Estimated by a model fitted to DFT

Calculations on Ge on Al's site next to Se on O's site in alpha-Al2O3 (R-3c) with ML-estimated HSE06 (remark: shallow levels aren't counted) yield a transition level above valence band (+2/+1) of 1.2 eV.

With surrogate HSE06, we obtain for diffusion of interstitial copper in BN (F$\bar{4}$3m) (zinc-blende, neutral charge state) a migration barrier of 0.75 eV.

Calculations on the complex formed by a gallium-for-silicon substitution and a tin-for-carbon substitution in 4H-SiC with surrogate HSE06 yield a binding energy (positive if they attract) (Ga_Si(-1) + Sn_C(+2) → Ga_Si–Sn_C(+1)) of 1.47 eV.

Calculations on the complex formed by a substitutional indium impurity and interstitial chromium in C (Fd$\bar{3}$m) with estimated HSE06 (remark: shallow levels aren't counted) yield a transition level above valence band (0/-1) of 4.78 eV.